Machine-learning estimates, not calculations

Formula, System, Functional, "Association energy (Li(Ga)[-] + Mg(Ga)[-] → (Li(Ga)-Mg(Ga))[2-], positive means attraction) [eV]"
GaP, lithium–magnesium defect pair (Li(Ga)–Mg(Ga)), ML-estimated HSE06, -0.15